Surrogate-model predictions

ML-predicted HSE06 predicts that a complex of a F atom occupying an O site and Fe on the Hf site in polar orthorhombic HfO2 (remark: shallow levels aren't counted) has an energy of the +2/+1 transition above the valence band top of 0.65 eV.